Machine-learning estimates, not calculations

cubic yttrium(III) oxide, Si at the Y position adjacent to Fe at the Y position (Si(Y)–Fe(Y)) | estimated HSE06 | pair binding energy ((Fe(Y)-Si(Y)) (q = -3) formed from Fe(Y) (q = -2) + Si(Y) (q = -1), positive if bound) 0.3 eV